Predictions of a model fitted to DFT for possibly hypothetical materials (not simulated directly)

We ran ML-r²SCAN on a learned potential's paths on O vacancy (V_O) diffusion in HfTi₃O₈ in I4̄2m (ion charge: -2, path: the easiest) and found that its migration energy ΔE_m is 0.51 eV.
When Ac migration by the vacancy mechanism in AcV3O9 in P21/m (charge: 3, path: the easiest) is calculated with ML-HSE06 on a learned potential's paths, the migration energy ΔE_m is 2.35 eV.
We ran ML-r²SCAN+rVV10 on a learned potential's paths on Hg migration by the vacancy mechanism in HgSe in F-43m (path: the easiest) and found that its migration energy ΔE_m is 0.70 eV.
When B vacancy (V_B) diffusion in trinickel boride in Cmcm (path: the easiest) is calculated with ML-r²SCAN on a learned potential's paths, the migration energy ΔE_m is 1.40 eV.